Surrogate-model predictions

| Formula | Theory | Remark | Result |
|---|---|---|---|
| film of FeAl$_3$Si$_2$ (001) on TiAl$_3$ (001) | estimated r2SCAN+rVV10 | - | work of separation (WoS) 3.5 J/m² |
| film of Ti$_2$O$_3$ (11$\bar{2}$0) on Tl (0001) | estimated r2SCAN+rVV10 | - | work of separation (WoS) 0.5 J/m² |
| film of ZrIr$_3$ (111) on Bi (01$\bar{1}$2) | estimated r2SCAN+rVV10 | - | work of separation (WoS) 2.6 J/m² |
| film of RbLuSe$_2$ (10$\bar{1}$4) on KLaTe$_2$ (0001) | estimated r2SCAN+rVV10 | - | work of separation (WoS) 0.3 J/m² |
| film of Ti$_2$N (110) on ThCl$_4$ (100) | estimated r2SCAN+rVV10 | this method failed a lab check: work of separation | work of separation (WoS) 0.8 J/m² |
| film of Ru$_2$Si (010) on CuGaS$_2$ (110) | estimated r2SCAN+rVV10 | this method failed a lab check: work of separation | work of separation (WoS) 1.9 J/m² |
| Fm-3m MgO(100) on Pa-3 PtP2(100) | estimated r2SCAN+rVV10 | - | work of separation (WoS) 0.6 J/m² |
| film of CuAlTe$_2$ (001) on CdZnTe$_2$ (001) [zincblende (100)] | estimated r2SCAN+rVV10 | - | work of separation (WoS) 0.4 J/m² |
| film of ZnGa$_2$O$_4$ (110) on LiBr (100) | estimated r2SCAN+rVV10 | - | work of separation (WoS) 0.8 J/m² |
| film of CoPt (100) on GaAs (110) | estimated r2SCAN+rVV10 | this method failed a lab check: work of separation | work of separation (WoS) 2.3 J/m² |
| I41/amd Zr9S2(001) on Fd-3m ScNi2(100) | estimated r2SCAN+rVV10 | - | work of separation (WoS) 3.7 J/m² |
| P63/mmc Ta3AlC2(0001) on C2/m AlNbO4(001) | estimated r2SCAN+rVV10 | this method failed a lab check: work of separation | work of separation (WoS) 2 J/m² |
| Pm-3m Sc3InN(110) on P4/nmm HfSiS(001) | estimated r2SCAN+rVV10 | - | work of separation (WoS) 1.4 J/m² |
| film of Cu$_2$ZnGeSe$_4$ (001) on LaCuOSe (102) | estimated r2SCAN+rVV10 | - | work of separation (WoS) 0.7 J/m² |
| film of Ir (100) on HgCdTe$_2$ (100) [zincblende (110)] | estimated r2SCAN+rVV10 | this method failed a lab check: work of separation | work of separation (WoS) 2.4 J/m² |
| film of K$_2$SO$_4$ (001) on NaMgF$_3$ (001) | estimated r2SCAN+rVV10 | - | work of separation (WoS) 0.3 J/m² |
| Ti-terminated Ti$_2$GaC (0001) with a Rh (001) overlayer | estimated r2SCAN+rVV10 | this method has passed no lab check, and failed one on pairs that react | interfacial cleavage energy 6.4 J/m² |
| film of ZnCN$_2$ (100) on La$_2$Si$_2$O$_7$ (001) | estimated r2SCAN+rVV10 | - | work of separation (WoS) 1.5 J/m² |
| film of MgMoN$_2$ (0001) on zinc-blende BN (111)B | estimated r2SCAN+rVV10 | - | work of separation (WoS) 3.1 J/m² |
| film of MgTi$_2$O$_5$ (110) on AlInN$_2$ (010) [wurtzite (10-10)] | estimated r2SCAN+rVV10 | - | work of separation (WoS) 2.1 J/m² |
| film of ThRh$_3$ (111) on Dy (0001) | estimated r2SCAN+rVV10 | - | work of separation (WoS) 3.5 J/m² |
| film of HfN (100) on Tl (10$\bar{1}$0) | estimated r2SCAN+rVV10 | - | work of separation (WoS) 1.1 J/m² |
| film of Pt (100) on PbBr$_2$ (001) | estimated r2SCAN+rVV10 | this method failed a lab check: work of separation | work of separation (WoS) 1 J/m² |
| P42/mnm Ti2N(111) on Pnma PtGe(101) | estimated r2SCAN+rVV10 | - | work of separation (WoS) 3.8 J/m² |
| film of Bi (0001) on Ge (100) | estimated r2SCAN+rVV10 | this method failed a lab check: work of separation | work of separation (WoS) 0.7 J/m² |
| film of LuS (100) on CuScO$_2$ (11$\bar{2}$0) | estimated r2SCAN+rVV10 | this method failed a lab check: work of separation | work of separation (WoS) 1.1 J/m² |
| film of Zn (0001) on Co$_2$Si (101) | estimated r2SCAN+rVV10 | - | work of separation (WoS) 3.1 J/m² |
| film of monoclinic MoTe$_2$ (001) on Ca$_2$Ge (100) | estimated r2SCAN+rVV10 | this method failed a lab check: work of separation | work of separation (WoS) 0.8 J/m² |
| film of MgB$_2$ (10$\bar{1}$1) on Ba$_3$In$_2$O$_6$ (001) | estimated r2SCAN+rVV10 | this method failed a lab check: work of separation | work of separation (WoS) 1.2 J/m² |
| film of NdMg$_2$ (100) on Ga$_4$GeO$_8$ (001) | estimated r2SCAN+rVV10 | this method failed a lab check: work of separation | work of separation (WoS) 2.9 J/m² |
| Fd-3m ZnCr2O4(100) on Pnma LaAsTe(001) | estimated r2SCAN+rVV10 | - | work of separation (WoS) 1.8 J/m² |
| film of Hf (10$\bar{1}$0) on SrGa$_4$O$_7$ (100) | estimated r2SCAN+rVV10 | this method failed a lab check: work of separation | work of separation (WoS) 3.6 J/m² |